ML-r2SCAN+rVV10 gives a-P0.5Hf0.23Ta0.22Sn0.05O2.36 (remark: a learned potential made the glass) a material density of 5.0 g/cm^3.
ML-r2SCAN+rVV10 gives amorphous Hf65Al35 oxynitride with 27% N (remark: a learned potential made the glass) a material density of 8.0 g/cm^3.
ML-r2SCAN+rVV10 gives amorphous Hf74Y23La3 oxide (remark: a learned potential made the glass) a material density of 8.4 g/cm^3.
ML-r2SCAN+rVV10 predicts that a-Si0.16Te0.22Se0.62 (remark: a learned potential made the glass) has a material density of 4.2 g/cm^3.
ML-r2SCAN+rVV10 predicts that a-Ge0.31Te0.49Se0.2 (remark: a learned potential made the glass) has a material density of 5.1 g/cm^3.
ML-r2SCAN+rVV10 gives amorphous Si52Y38Zr10 oxide (remark: a learned potential made the glass) a material density of 3.8 g/cm^3.
ML-r2SCAN+rVV10 predicts that a-Sb0.32Te0.26Se0.42 (remark: a learned potential made the glass) has a material density of 5.4 g/cm^3.
ML-r2SCAN+rVV10 gives a-In0.61Ba0.2Ca0.11Pb0.08O1.305 (remark: a learned potential made the glass) a material density of 6.2 g/cm^3.
ML-r2SCAN+rVV10 gives amorphous Zn93Ca7 oxide (remark: a learned potential made the glass) a material density of 5.3 g/cm^3.
ML-r²SCAN gives Co0.42Cr0.19Al0.14B0.25 metallic glass (remark: a learned potential made the glass) a material density of 6.7 g/cm^3.
ML-r2SCAN+rVV10 predicts that a-B0.74Sn0.26O1.63 (remark: a learned potential made the glass) has a material density of 3.3 g/cm^3.
ML-r2SCAN+rVV10 gives amorphous Hf56Zr23La21 oxynitride with 50% N (remark: a learned potential made the glass) a material density of 8.1 g/cm^3.
ML-r2SCAN+rVV10 predicts that amorphous Al79Y12Mo9 oxide (remark: a learned potential made the glass) has a material density of 3.8 g/cm^3.
ML-r2SCAN+rVV10 predicts that a-As0.33Te0.16Se0.51 (remark: a learned potential made the glass) has a material density of 4.7 g/cm^3.
ML-r2SCAN+rVV10 gives a-SiAlLuOxNy (Si:Al:Lu = 43:32:25, O:N = 82:18) (remark: a learned potential made the glass) a material density of 4.6 g/cm^3.
ML-r2SCAN+rVV10 gives amorphous Ta oxynitride with 66% N (remark: a learned potential made the glass) a material density of 9.3 g/cm^3.
ML-r2SCAN+rVV10 predicts that amorphous Ti69Co19Zr12 oxide (remark: a learned potential made the glass) has a material density of 4.4 g/cm^3.
ML-r2SCAN+rVV10 predicts that a-Sn0.17Ge0.07As0.23Se0.53 (remark: a learned potential made the glass) has a material density of 4.9 g/cm^3.
ML-r2SCAN+rVV10 gives a-Ge0.26As0.17Se0.17S0.4 (remark: a learned potential made the glass) a material density of 3.5 g/cm^3.
ML-r2SCAN+rVV10 predicts that a-SiZrAlBOxNy (Si:Zr:Al:B = 46:24:19:11, O:N = 45:55) (remark: a learned potential made the glass) has a material density of 3.6 g/cm^3.
ML-r²SCAN gives amorphous Ni65Si16P14W5 (remark: a learned potential made the glass) a material density of 8.2 g/cm^3.
ML-r²SCAN gives Ta0.67Co0.15Sc0.13Ti0.05 metallic glass (remark: a learned potential made the glass) a material density of 13.1 g/cm^3.
ML-r2SCAN+rVV10 gives amorphous Si83Se17 oxide (remark: a learned potential made the glass) a material density of 2.6 g/cm^3.
ML-r2SCAN+rVV10 gives amorphous Fe17S68Se15 (remark: a learned potential made the glass) a material density of 2.9 g/cm^3.
ML-r2SCAN+rVV10 gives a-Zr0.65Al0.28Ta0.07O1.895 (remark: a learned potential made the glass) a material density of 5.2 g/cm^3.
ML-r2SCAN+rVV10 predicts that amorphous Nb45Zr28Hf19Ba8 oxide (remark: a learned potential made the glass) has a material density of 5.7 g/cm^3.
ML-r2SCAN+rVV10 predicts that a-Si0.62Y0.25Ga0.13O1.81 (remark: a learned potential made the glass) has a material density of 3.4 g/cm^3.
ML-r2SCAN+rVV10 predicts that a-Zr0.63Sr0.3La0.07O1.665 (remark: a learned potential made the glass) has a material density of 5.1 g/cm^3.
ML-r2SCAN+rVV10 gives a-SiO2–Al2O3–ZrO2 (64.4 mol% SiO2, 14.9 mol% Al2O3, 20.7 mol% ZrO2) (remark: a learned potential made the glass) a material density of 2.9 g/cm^3.
ML-r2SCAN+rVV10 gives a-Ta0.63Hf0.26Si0.11O2.315 (remark: a learned potential made the glass) a material density of 7.4 g/cm^3.
ML-r2SCAN+rVV10 predicts that a-WMgOxNy (W:Mg = 76:24, O:N = 67:33) (remark: a learned potential made the glass) has a material density of 6.8 g/cm^3.
ML-r2SCAN+rVV10 predicts that amorphous Mo70Te30 oxide (remark: a learned potential made the glass) has a material density of 5.1 g/cm^3.